{"compound": "monoclinic C12H19PrO6", "space_group": "P21", "method": "ML-r2SCAN+rVV10", "m_h* [m_e]": 8.7}
{"compound": "Sb(0001)/ReO3(110) stack", "method": "ML-r2SCAN+rVV10", "remark": "this method failed a lab check", "reversible work per unit area to separate the interface into two free surfaces [J/m²]": 0.37}
{"compound": "Mg2MnWF9", "space_group": "I-4m2", "method": "ML-r2SCAN+U", "G [GPa]": 32.7}
{"compound": "tetragonal YB4(001)/cubic CoSi2(111) junction", "method": "ML-r2SCAN+rVV10", "remark": "this method failed a lab check", "work per unit area to separate the interface into two free surfaces [J/m²]": 3.14}
{"compound": "La8CdRh2", "space_group": "Immm", "method": "ML-r²SCAN", "E_form [eV/atom]": -0.36}
{"compound": "amorphous Ni0.58Hf0.42", "method": "ML-r²SCAN", "remark": "a learned potential made the glass", "density [g cm⁻³]": 12.17}
{"compound": "triclinic Cs2WO4", "space_group": "P-1", "system": "(010) face", "method": "ML-r2SCAN+rVV10", "ionization potential (IP) [eV]": 5.68}
{"compound": "KTa0.5Sb0.5O3–BaSnO3 heterointerface (substrate: KTaO3(001))", "method": "an ML model of a dielectric-dependent hybrid + spin-orbit coupling", "remark": "this method failed a lab check", "ΔE_v (KTa0.5Sb0.5O3 relative to BaSnO3) [eV]": -0.01}
{"compound": "trigonal Nd2O3(01-11)/rhombohedral Al4C3(0001) junction", "method": "ML-r2SCAN+rVV10", "remark": "this method failed a lab check", "work per unit area to separate the interface into two free surfaces [J/m²]": 1.05}
{"compound": "a-SiO2/a-HfO2 heterostructure with a ternary oxide interlayer of 50 cation% Ce and 50 cation% Nb", "method": "ML-r²SCAN", "remark": "a learned potential made the glass; this method failed a lab check; the HfO2 is largely crystalline", "threshold voltage shift ΔV_th [V]": -0.437}
{"compound": "cubic B12GeO20", "space_group": "I23", "system": "(100) face, from the bulk band edges", "method": "ML-r²SCAN", "ionization potential (IP) [eV]": 8.64}
{"compound": "monoclinic Sr4Zn2Ga3Pt3", "space_group": "Cm", "method": "ML-r²SCAN", "unscreened plasma frequency [eV]": 3.33}